Properties predicted by machine learning for materials that may not exist (not simulated directly):

formula; symmetry; theory; daylight transmission at 10 nm thickness [%]
MgHf3Co4Sb4; P-43m, #215; ML-r2SCAN meta-GGA; 30.0
Sc6RhAs2; P-62m, #189; ML-r2SCAN meta-GGA; 41.6
AuSe (gold monoselenide); P2_1/m, #11; ML-r²SCAN+rVV10; 35.8
Ca5Al3Ir2; Pmm2, #25; ML-r2SCAN meta-GGA; 37.3
Li2La2Si3; Cmcm, #63; ML-r2SCAN meta-GGA; 24.4
MgHf6Bi; Amm2, #38; ML-r2SCAN meta-GGA; 21.2
GdHfMoWN4; Pmm2, #25; ML-r2SCAN meta-GGA; 34.9
VTb3Ru; Pmmm, #47; ML-r2SCAN meta-GGA; 22.3